These calculated values have been blurred a little, so none is exact.

Here the unrelaxed interfacial cleavage energy for the Ca2N/monolayer WSe2 junction is given by approximate r²SCAN+rVV10 as 1.18 J m⁻².
The approximate r2SCAN meta-GGA data give the work of separation with slabs frozen at the interface geometry for amorphous ZrO2 with a crystalline Zr3AlC4 metal gate (remark: a learned potential made the glass) as about 3.19 J m⁻².
Based on approximate r²SCAN+rVV10, the unrelaxed interfacial cleavage energy for monolayer TiS3 on Ru(10-10) (remark: the sheet didn't stay whole) is estimated at 4.54 J m⁻².
Going by approximate r2SCAN meta-GGA, the work of separation with slabs frozen at the interface geometry for amorphous HfO2 with a Zr3Fe metal gate (remark: a learned potential made the glass) should be about 3.5 J m⁻².
For amorphous HfO2 with a largely disordered Mg3Mo metal gate, with 4.5 O/nm² at the interface (remark: a learned potential made the glass), approximate r2SCAN meta-GGA gives the work of separation with slabs frozen at the interface geometry as about 3.64 J m⁻².
Property: work of separation with slabs frozen at the interface geometry; system: amorphous SiO2 with a Ru3V metal gate (remark: a learned potential made the glass); approximate r2SCAN meta-GGA value: 1.40 J m⁻².
For the PtTe/monolayer WS2 junction, we find the approximate r²SCAN+rVV10 unrelaxed interfacial cleavage energy to be 0.20 J m⁻².
Note that the approximate r²SCAN+rVV10 unrelaxed interfacial cleavage energy for the TaC(100)/monolayer Bi2Te3 junction is 0.7 J m⁻².
Method: approximate r²SCAN+rVV10; property: unrelaxed interfacial cleavage energy; structure: the Ga(010)/monolayer MoTe2 junction; value: 0.49 J m⁻².
Note on amorphous HfSiO4 with an Ir3Mo metal gate (remark: a learned potential made the glass): work of separation with slabs frozen at the interface geometry with approximate r2SCAN meta-GGA is about 0.88 J m⁻².
The approximate r2SCAN meta-GGA work of separation with slabs frozen at the interface geometry for amorphous Al2O3 with a PtRu metal gate (remark: a learned potential made the glass) is 1.69 J m⁻².
Applied to monolayer MoSSe (S side down) on PtTe, approximate r²SCAN+rVV10 gives the unrelaxed interfacial cleavage energy as 0.3 J m⁻².
Evaluating the work of separation with slabs frozen at the interface geometry for amorphous Al2O3 with a crystalline PtRu metal gate, with 2 O/nm² at the interface (remark: a learned potential made the glass) with approximate r2SCAN meta-GGA gives about 1.3 J m⁻².
With the approximate r2SCAN meta-GGA functional, the work of separation with slabs frozen at the interface geometry for amorphous ZrO2 with a crystalline ScZr metal gate, with 2 O/nm² at the interface (remark: a learned potential made the glass) works out to 4.8 J m⁻².
